Approximate values from a learned model for possibly hypothetical materials.

| formula | space group | theory | estimated VBM–CBM gap [eV] |
|---|---|---|---|
| Ge15H11ClN2O3 | P-1 | ML-hybrid DFT (HSE06) | 1.91 |
| RbThAs2W6S12 | R-3 | ML-hybrid DFT (HSE06) | 1.92 |
| CrMo2BO6 | Pnma | ML-hybrid DFT (HSE06) | 2.65 |
| triclinic BaHg₂As₄Se₃ | P1̄, triclinic | ML-hybrid DFT (HSE06) | 1.41 |
| monoclinic Al₁₇O₂₁N₃ | C2, monoclinic | ML-hybrid DFT (HSE06) | 5.82 |
| CaTaO2N | P21/c | ML-hybrid DFT (HSE06) | 2.48 |
| orthorhombic BiIn₃S₆ | Pnma, orthorhombic | ML-HSE06 with spin-orbit coupling | 2.16 |
| HfNbO4 | C2/c | ML-hybrid DFT (HSE06) | 1.63 |
| orthorhombic Co₃(BO₃)₂ | P2₁2₁2, orthorhombic | ML-hybrid DFT (HSE06) | 4.27 |
| monoclinic Li₃Ir₅O₉ | C2/c, monoclinic | ML-hybrid DFT (HSE06) | 2.40 |
| Na2PdSe2 | Cmc21 | ML-HSE06+D3 | 1.64 |
| orthorhombic Al₃Zn₂InTe₂Se₆ | Cmcm, orthorhombic | ML-DD-r²SCANH with spin-orbit coupling | 2.46 |
| orthorhombic Sr₈Po₃TeSe₂S₂ | Cmmm, orthorhombic | an ML model of an optimally tuned hybrid with spin-orbit coupling | 2.71 |
| rhombohedral K₄VF₆ | R3̄c, rhombohedral | ML-hybrid DFT (HSE06) | 3.18 |
| orthorhombic CsLaTiO₄ | P2₁2₁2₁, orthorhombic | ML-hybrid DFT (HSE06) | 5.66 |
| cubic Sc₃VC₄ | Pm3̄m, cubic | ML-hybrid DFT (HSE06) | 0.00 |
| Si3Te2S | P-3m1 | ML-hybrid DFT (HSE06) | 0.00 |
| orthorhombic CaPtO₂ | Pmmm, orthorhombic | ML-hybrid DFT (HSE06) | 1.01 |
| monoclinic C₄H₄Li₂O₆ | C2, monoclinic | ML-hybrid DFT (HSE06) | 6.43 |
| hexagonal WMo₃Se₄S₄ | P6̄m2, hexagonal | ML-hybrid DFT (HSE06) | 0.92 |
| monoclinic Ca₃Sn₂Sb₄ | C2/c, monoclinic | ML-hybrid DFT (HSE06) | 0.56 |
| Mg3Ni2Mn3O8 | C222 | ML-hybrid DFT (HSE06) | 3.34 |
| triclinic MnSi₂GeO₈ | P1̄, triclinic | ML-hybrid DFT (HSE06) | 2.72 |
| orthorhombic RbBiF₄ | Pnma, orthorhombic | ML-GW (G₀W₀@r²SCAN) | 7.60 |